A fitted model's guesses for materials that may not exist (not first-principles results).

When ZnAlSbSe (Cc) is calculated with ML-HSE06, the static relative permittivity is 10.6.

When amorphous Si60W40 oxide is calculated with ML-r²SCAN+rVV10 (remark: a learned potential made the glass), the formation energy per atom is -2.58 eV per atom.

We ran ML-r2SCAN on the ZrCu5/ZnSe(001) interface and found that its interface energy is 0.34 J/m^2.

When MgHg2ZnS4 (I-42m) is calculated with ML-r²SCAN+rVV10, the Tr(κ_L)/3 of the isotopically pure material at 300 K (BTE, r2SCAN functional) is 1.21 W/m-K.

When the β-(AlxGa1−x)2O3 (x = 0.75)/β-Al0.5In0.25Ga1.25O3 interface, (010) orientation, at the in-plane lattice constant of β-Al1.25Ga0.75O3 is calculated with an ML model of a dielectric-dependent hybrid + spin-orbit coupling (remark: this method failed a lab check), the valence-band edge of β-Al1.5Ga0.5O3 above that of β-Al0.5In0.25Ga1.25O3 is -0.30 eV.

When SiGeB4O10 (Pm) is calculated with ML-r²SCAN0, the static relative permittivity is 4.54.

When MoSbS4 (P-1) (temperature: 300) is calculated with ML-r2SCAN, the Tr(κ_L)/3 of the isotopically pure material at 300 K (BTE, r2SCAN functional) is 4.5 W/m-K.

When Si on Ag's site in Sc7Mn12AgB12O48 (P1) is calculated with ML-HSE06 (remark: further charges may be stable), the (1+/0) thermodynamic transition level above the valence band edge is 1.96 eV.

We ran ML-r2SCAN on ZnSnWO6 (Pbcn) and found that its electronic contribution to the dielectric constant from r2SCAN is 4.81.

When the a-Al2O3/Ca3Mo interface is calculated with ML-r2SCAN (remark: a learned potential made the glass), the unrelaxed interfacial separation energy per unit area is 2.80 J/m^2.

We ran ML-r²SCAN+rVV10 on monolayer GaSe on As(0001) and found that its unrelaxed separation energy per unit area is 0.24 J/m^2.

We ran ML-r²SCAN+rVV10 on As4TeSe5 (001) (Cm) and found that its E_surf is 0.21 J/m^2.

When BaAl3Si (101) (P4/mmm) is calculated with ML-r2SCAN, the work function φ is 2.79 eV.

We ran ML-r2SCAN on SiZn4In (F-43m) and found that its K_0 is 71 GPa.

When Ge32OTe31 (Pm-3m) is calculated with ML-HSE06, the estimated band gap E_g is 0.05 eV.

When Li9V5Si2O16 (P-1) is calculated with ML-r²SCAN+U, the K_0 is 120 GPa.

We ran ML-r²SCAN+rVV10 with HSE06 band edges on PbO(001) covered by Rh(001) and found that its Schottky barrier Φ_n is 0.85 eV.

We ran ML-r2SCAN on LuIrC2 (210) (Pnma) and found that its work function φ is 3.96 eV.

When C migration by the interstitial mechanism in C7H12Cl6N6O6 (P-1) (charge: 1, path: the easiest) is calculated with ML-r²SCAN on a learned potential's paths, the migration energy ΔE_m is 0.73 eV.

When Rb2IrTe3O12 (C2/m) is calculated with ML-r2SCAN, the K_0 is 112 GPa.

When ScP12 (100) (Fm-3m) is calculated with ML-BEEF-vdW, on RPBE's structures, the energy of adsorption E_ad of oxygen at the BEEF-vdW level is -0.67 eV.

When ScTiNb4Ga8 (C2/m) is calculated with ML-r2SCAN, the direction-averaged coefficient of linear thermal expansion (CLTE) at 300 K is 9.6 ppm/°C.

We ran ML-r2SCAN on Hf5ZrSc3C10 (I-42m) and found that its resistivity ρ at 300 K is 19.3 μΩ cm.

When SrCo3(CO3)4 (R3) is calculated with ML-PBEsol+U (remark: without LO-TO splitting), the highest-frequency Γ mode without LO–TO splitting is 1474 cm^-1.